Surrogate-model predictions

An extra N atom between lattice sites and one Ni atom in an interstitial position side by side in monoclinic HfO2 [P21/c] was studied in ML-predicted HSE06 (remark: shallow levels aren't counted), where its E_C − ε(-2/-3) equals 1.61 eV.
Within ML-HSE06, an interstitial Li atom next to the Be-on-Si substitution in 4H-SiC [P63mc] (remark: shallow levels aren't counted) is found to have a (0/-1) level measured from the valence band maximum of 0.49 eV.